P6_3mc indium nitride (11-20) grown on P6_222 chromium disilicide (10-10) by ML-r²SCAN+rVV10 with HSE06 band edges => VBO (film relative to the substrate) -1.17 eV
Fm-3m strontium selenide (100) grown on R-3m RbSmSe2(0001) by ML-r²SCAN+rVV10 with HSE06 band edges (remark: 4f levels left out) => VBO (film relative to the substrate) -2.65 eV
R-3c alumina(0001) grown on I4_1/a hafnium germanate (001), lattice match 2 by ML-r²SCAN+rVV10 with HSE06 band edges => VBO (film relative to the substrate) 1.20 eV
P43212 ZnP2(001) on R-3m B6P(10-11) by ML-r²SCAN+rVV10 with HSE06 band edges => VBO (film relative to the substrate) 0.45 eV
Cmcm CaSO4(001) on P21/c La2SiO5(100) by ML-r²SCAN+rVV10 with HSE06 band edges => VBO (film relative to the substrate) -1.20 eV
I41/amd ZrSiO4(100) on F-43m ScPdSb(110) by ML-r²SCAN+rVV10 with HSE06 band edges => VBO (film relative to the substrate) -4.98 eV
R-3m sodium lutetium sulfide (0001) grown on Pm-3m strontium titanate (110) by ML-r²SCAN+rVV10 with HSE06 band edges => VBO (film relative to the substrate) 2.46 eV
P-43m copper tantalum telluride (100) grown on Pa-3 SrN2O6(110), lattice match 2 by ML-r²SCAN+rVV10 with HSE06 band edges => VBO (film relative to the substrate) 4.50 eV